## cubic AlAs(100)/rhombohedral InF3(11-20) interface
ML-r²SCAN+rVV10 results
remark: this method failed a lab check
work of separation W_sep: 2.05 J m⁻²